Output of a DFT surrogate for possibly hypothetical materials.

When triclinic CoI$_{8}$W$_{2}$ in No. 2 is calculated with ML-r2SCAN+U+rVV10, the vibrational Helmholtz free energy at 50 K is 16.7 meV per atom.
When hexagonal As$_{2}$GaO$_{6}$ in No. 173 is calculated with ML-r2SCAN+U, the vibrational Helmholtz free energy at 50 K is 75.6 meV per atom.
We ran ML-r²SCAN on rhombohedral Ba$_{3}$S$_{9}$W$_{2}$ in No. 167 and found that its vibrational Helmholtz free energy at 50 K is 33.8 meV per atom.
We ran ML-r²SCAN on Ba3Nb6Si4Bi2O29 in P-62m and found that its vibrational Helmholtz free energy at 50 K is 72.0 meV per atom.
When orthorhombic Tl$_{6}$YZn$_{6}$ in No. 71 is calculated with ML-r²SCAN, the vibrational Helmholtz free energy at 50 K is 13.2 meV per atom.
We ran ML-r2SCAN+rVV10 on RbAlSe2 in C2/c and found that its vibrational Helmholtz free energy at 50 K is 28.3 meV per atom.
When Hf14Ta3As2Pd7 in I4/mmm is calculated with ML-r²SCAN, the vibrational Helmholtz free energy at 50 K is 21.9 meV per atom.
We ran ML-r²SCAN on cubic BiMnSc in No. 216 and found that its vibrational Helmholtz free energy at 50 K is 24.0 meV per atom.
When tetragonal Ca$_{3}$GeSe$_{4}$ in No. 123 is calculated with ML-r2SCAN+rVV10, the vibrational Helmholtz free energy at 50 K is 25.4 meV per atom.
We ran ML-r²SCAN on BaB2O4 in R3c and found that its vibrational Helmholtz free energy at 50 K is 104.8 meV per atom.
We ran ML-r²SCAN on tetragonal Mg$_{2}$MnO$_{12}$RuTe$_{2}$ in No. 121 and found that its vibrational Helmholtz free energy at 50 K is 73.2 meV per atom.
We ran ML-r²SCAN on triclinic Li$_{2}$MnSe$_{6}$SiZn$_{2}$ in No. 2 and found that its vibrational Helmholtz free energy at 50 K is 33.3 meV per atom.
We ran ML-r²SCAN on HfW in Pm-3m and found that its vibrational Helmholtz free energy at 50 K is 20.4 meV per atom.
We ran ML-r²SCAN on monoclinic NaO$_{2}$Sm in No. 5 and found that its vibrational Helmholtz free energy at 50 K is 48.9 meV per atom.
We ran ML-r²SCAN on Sc4SnTe3 in I4/mmm and found that its vibrational Helmholtz free energy at 50 K is 25.3 meV per atom.
We ran ML-r²SCAN on tetragonal Cu$_{3}$MgSb$_{4}$Sr$_{2}$ in No. 115 and found that its vibrational Helmholtz free energy at 50 K is 22.0 meV per atom.